Machine-learning estimates, not calculations

Q: What does ML-estimated HSE06 give for F at an interstitial site and one Ag atom in place of a host Si atom on neighbouring sites in diamond cubic Si (remark: shallow levels aren't counted)?
A: The depth of the 0/-1 level below the CBM is 0.3 eV.